# A fitted model's guesses

Task: estimate the ML-DFT (r2SCAN) result for Tm3Al6Si2Se4 in I-4, no. 82.
Answer: σ_abs/V for a small spherical nanoparticle in water at λ = 400–700 nm 12.7 μm²/μm³

Q: What does ML-r2SCAN + spin-orbit coupling give for Rb3Li5CeIn3F21 in I-4m2, no. 119?
A: The spin-splitting coefficient α for conduction electrons is 0.0586 eV Å.